These calculated values have been blurred a little, so none is exact

{"compound": "h-BN", "space_group": "P63/mmc", "system": "C on N's site next to O on N's site", "method": "approximate HSE06", "remark": "at or just beyond a band edge in HSE06", "ε(0/-) − E_v [eV]": 5.28}
{"compound": "HfO2", "space_group": "Pca21", "system": "Ta on Hf's site next to Y on Hf's site", "method": "approximate HSE06", "remark": "some electrons of Ta_Hf–Y_Hf(-3) may be the host's own", "ε(-/3-) − E_v [eV]": 5.56}
{"compound": "monoclinic Ga₂O₃", "system": "complex formed by aluminum replacing gallium and nitrogen replacing oxygen", "method": "approximate HSE06", "E_bind (isolated defects minus complex) for (Al_Ga–N_O)[-] formed from Al_Ga[0] + N_O[-] [eV]": -0.03}
{"compound": "wurtzite AlN", "space_group": "P63mc", "system": "S on N's site next to Ti on Al's site", "method": "approximate HSE06", "E_bind (isolated defects minus complex) for neutral pair from neutral constituents [eV]": 2.18}
{"compound": "ZrSiO₄", "space_group": "I4₁/amd, #141", "system": "Cᵢ migration, zircon-type, q=+4", "method": "approximate HSE06", "migration barrier height along [0 0 1] [eV]": 2.52}
{"compound": "Ge", "space_group": "Fd3̄m, #227", "system": "Pdᵢ migration, diamond-cubic, q=0", "method": "approximate r2SCAN", "E_mig for 3D diffusion [eV]": 0.23}
{"compound": "alpha-Al₂O₃", "space_group": "R3̄c, #167", "system": "complex formed by silicon replacing aluminum and zinc replacing aluminum", "method": "approximate HSE06", "E_bind (isolated defects minus complex) for (Si_Al–Zn_Al)[+] formed from Si_Al[+] + Zn_Al[0] [eV]": -0.16}
{"compound": "MgO", "space_group": "Fm3̄m, #225", "system": "gallium–vacancy pair moving on the magnesium sublattice, rock-salt, q=-1", "method": "approximate r2SCAN", "E_mig for 3D diffusion [eV]": 2.07}
{"compound": "HfZrO₄", "space_group": "Pc, #7", "system": "complex formed by carbon replacing oxygen and an oxygen vacancy, alloy in an ordered configuration", "method": "approximate HSE06", "E_bind (isolated defects minus complex) for (C_O–V_O)[2+] formed from C_O[0] + V_O[2+] [eV]": 1.37}
{"compound": "CdTe", "space_group": "F4̄3m, #216", "system": "Hᵢ migration, zinc-blende, q=+1", "method": "approximate r2SCAN", "E_mig for 3D diffusion [eV]": 0.7}
{"compound": "cubic Y₂O₃", "system": "complex formed by aluminum replacing yttrium and nitrogen replacing oxygen", "method": "approximate HSE06", "E_bind (isolated defects minus complex) for (Al_Y–N_O)[0] formed from Al_Y[0] + N_O[0] [eV]": 0.98}
{"compound": "cuprite Cu₂O", "system": "complex formed by nitrogen replacing oxygen and zinc replacing copper", "method": "approximate HSE06", "E_bind (isolated defects minus complex) for neutral pair from neutral constituents [eV]": 1.97}